Estimates, from a fitted model

For each compound: ML-estimated hardness [GPa]; ML-estimated Debye temperature [K]; ML-estimated elastic modulus E [GPa]
H4O4BrN is 0.174, 230, 16.4
HfNi<sub>5</sub>PdTaVZr is 6.8, 310, 195
HfSn<sub>2</sub>Te<sub>5</sub> is 1.13, 160, 39.8
Nb<sub>3.8</sub>Si<sub>0.2</sub> is 3.23, 290, 106
Au3C is 2.66, 160, 81
CeMn2Sn2 is 2.81, 260, 93
NiO<sub>2</sub> is 10.9, 470, 136
lithium chlorate is 1.62, 350, 38.6
Ti<sub>0.2</sub>Zr<sub>0.8</sub>C is 26.7, 730, 406
Li3Ti2AsS11 is 1.96, 310, 43.3
NbCoAl<sub>0.2</sub>B<sub>0.8</sub> is 17.1, 520, 345
AlGdH<sub>3</sub> is 4.47, 440, 116
AlBCr is 9.5, 780, 327
LaPdSb is 2.83, 230, 89
HfNbP is 10.6, 380, 277
Sm<sub>0.75</sub>Nd<sub>0.25</sub> is 0.60, 160, 47.5
Ca<sub>3.37</sub>Dy<sub>0.63</sub>Ge<sub>3</sub> is 3.38, 310, 83
B<sub>6</sub>Ir is 25.0, 670, 340
CoCrGeMn is 7.0, 390, 203
Zr<sub>0.57</sub>Ta<sub>0.43</sub>B<sub>2</sub> is 20.6, 780, 555
CoCrPd is 2.52, 390, 209
cubic CeB<sub>0.99</sub>Si<sub>0.01</sub>Rh<sub>3</sub> (Pm-3m) is 6.5, 270, 137
Ta0.7V0.3C is 32.7, 640, 505
ErNaP<sub>2</sub>S<sub>6</sub> is 2.20, 240, 42.7